Machine-learning estimates, not calculations

| crystal | system | functional | result |
|---|---|---|---|
| zircon (ZrSiO4) | copper atom at an interstitial site beside lanthanum substituting for silicon | ML-HSE06 | binding energy with pair and constituents neutral 5.2 eV |
| 4H-SiC | Al_C substitution paired with Ge at a Si site | ML-predicted HSE06 | binding energy (positive if they attract) (Al_C(-1) + Ge_Si(0) → Al_C–Ge_Si(-1)) -0.02 eV |